Neural-network predictions for materials that may not exist (not simulated directly)

ML-r²SCAN + SOC run on C14H14N12O6Zn (P-1) finished: spin splitting of the conduction band = 0.0 meV
ML-r²SCAN + SOC run on K6ZrV2Te2O8 (Cm) finished: spin splitting of the conduction band = 0.1 meV
ML-r²SCAN + SOC run on LiTlAs2O7 (Cm) finished: spin splitting of the conduction band = 0.0 meV
ML-r²SCAN + SOC run on Tl4UO2(CO3)3 (C2/c) finished: spin splitting of the conduction band = 0.0 meV